Calculated results with some random noise added

approximate DFT-HSE06 run on o-hafnium dioxide [Pca2_1, no. 29], (C(O) + F(O)) complex (remark: the host may rearrange around C_O–F_O(+7); C_O–F_O(+7) may not be converged; the host may rearrange around C_O–F_O(+5); C_O–F_O(+5) may not be converged) finished: ε(7+/5+) − Ev = 2.54 eV
approximate DFT-HSE06 run on wurtzite gallium(III) nitride, (Mn(Ga) + Zn(Ga)) complex finished: acceptor ionization energy (0/1-) = 1.28 eV
approximate DFT-HSE06 run on alpha-aluminium oxide, (Ge(Al) + Hf(Al)) complex finished: acceptor ionization energy (0/1-) = 6.77 eV
approximate DFT-HSE06 run on 4H-carborundum, (B(C) + Cl(C)) complex finished: ε(1+/0) − Ev = 2.35 eV